orthorhombic RbCaH$_{3}$ (Pnma) / ML-r²SCAN+rVV10 / formation energy from the elements: -0.51 eV/atom
melt-quenched amorphous AgGaSiTe (atomic ratio Ag:Ga:Si:Te = 22:9:19:50) / ML-r²SCAN+rVV10 (remark: a learned potential made the glass) / material density: 5.78 g cm⁻³
(01$\bar{1}$2)-oriented trigonal Rb$_{3}$Bi(PO$_{4}$)$_{2}$ surface (P$\bar{3}$m1) / ML-r²SCAN+U+rVV10 / surface energy σ: 0.50 J m⁻²
amorphous SiO2/HfO2 with an oxide layer of 50% La and 50% Sm, at 3.6×10¹⁴ cations/cm² / ML-DFT-r2SCAN (remark: a learned potential made the glass; this method failed a lab check; the HfO2 is largely crystalline) / ΔV$_{th}$: -0.580 V
(01$\bar{1}$8)-oriented rhombohedral Sm$_{2}$As$_{2}$Te surface (R$\bar{3}$m) / ML-r²SCAN+rVV10 / workfunction: 4.14 eV
melt-quenched amorphous Sn$_{30.5}$Sc$_{3.4}$O$_{66.1}$ / ML-r²SCAN+rVV10 (remark: a learned potential made the glass) / E$_{form}$: -1.91 eV/atom
Ca5Po3Te2 (C2/m) / ML-DFT-HSE06 / estimated band-gap energy: 2.14 eV
(211)-oriented tetragonal ordered YIn$_{0.5}$Ga$_{4.5}$ surface (P4/mmm) / ML-DFT-r2SCAN / workfunction: 3.99 eV